Values estimated by a neural network for real and hypothetical materials

With ML-r²SCAN, we obtain for the (10-10) surface of Mg3YP3 in P63/mmc an ionization potential of 4.61 eV. With ML-HSE06, we obtain for chlorine on the oxygen site in Na₁₄Cd₂O₉ in P3̄, trigonal (remark: further charges may be stable) a (0/+1) CTL above the VBM of 2.82 eV. Calculations on CaMnS3 in P1 with ML-r²SCAN yield an effective mass of holes of 1.56 m_0. Calculations on SiO₂/HfO₂ (amorphous, oxide dipole layer with Rb/Nb = 75/25) with ML-r²SCAN (remark: a learned potential made the glass; this method failed a lab check; the HfO2 is largely crystalline) yield a change in threshold voltage of -1.645 V.